Estimates for ideal, clean interfaces

Q: What does ML-r2SCAN+rVV10 give for WS2(0001) (P63/mmc) on top of ZnSe(110) (F-43m)?
A: The work of separation is 0.3 J/m^2.

Q: What does ML-r2SCAN+rVV10 give for Ga(100) (Cmce) on top of VB(010) (Cmcm)?
A: The work of separation is 3.8 J/m^2.

Task: estimate the ML-r2SCAN+rVV10 result for I4/m Hf5Te4(110) on Fd-3m MgSc2S4(100) (remark: this method failed a lab check: work of separation).
Answer: work of separation 0.8 J/m^2

Task: estimate the ML-r2SCAN+rVV10 result for Sn(100) on top of LaAlO3(11−20) (remark: this method failed a lab check: a work of adhesion's change between two substrates).
Answer: work of separation 0.7 J/m^2

Q: What does ML-r2SCAN+rVV10 give for Pt(111) (Fm-3m) on top of CuBSe2(110) (I-42d) (remark: this method failed a lab check: work of separation)?
A: The work of separation is 1.8 J/m^2.

Task: estimate the ML-r2SCAN+rVV10 result for Ce(001) on top of Ta3N5(011) (remark: this method failed its lab check).
Answer: work of separation 3 J/m^2

Q: What does ML-r2SCAN+rVV10 give for Ni(110) (Fm-3m) on top of Cr5B3(101) (I4/mcm)?
A: The work of separation is 4.9 J/m^2.

Task: estimate the ML-r2SCAN+rVV10 result for Ta(110) (Im-3m) on top of SrH2(100) (Pnma) (remark: this method failed a lab check: work of separation).
Answer: work of separation 1.8 J/m^2

Q: What does ML-r2SCAN+rVV10 give for Mo5Ge3(101) (I4/mcm) on top of Ta2B(211) (I4/mcm)?
A: The work of separation is 4.5 J/m^2.

Q: What does ML-r2SCAN+rVV10 give for TiC(100) (Fm-3m) on top of TiTc(110) (Pm-3m)?
A: The work of separation is 4.1 J/m^2.

Task: estimate the ML-r2SCAN+rVV10 result for Ti2O(0001) (P-3m1) on top of Ba3GeO(010) (Pnma) (remark: this method failed a lab check: work of separation).
Answer: work of separation 1.5 J/m^2

Task: estimate the ML-r2SCAN+rVV10 result for R32 Ni3S2(21-31) on Fd-3m HfMo2(111).
Answer: work of separation 3.5 J/m^2

Task: estimate the ML-r2SCAN+rVV10 result for Fm-3m LiI(110) on I4/mmm Tb2O2Te(103).
Answer: work of separation 0.5 J/m^2

Q: What does ML-r2SCAN+rVV10 give for V(110) on In2O3(11−20) (corundum structure) (remark: this method failed a lab check: a work of adhesion's change between two substrates)?
A: The work of separation is 4.3 J/m^2.

Task: estimate the ML-r2SCAN+rVV10 result for NiB(110) (Cmcm) on top of BaTiO3(100) (Amm2) (remark: this method failed a lab check: work of separation).
Answer: work of separation 1.7 J/m^2

Q: What does ML-r2SCAN+rVV10 give for Cr3C(010) (Pnma) on top of Th(111) (Fm-3m)?
A: The work of separation is 3.7 J/m^2.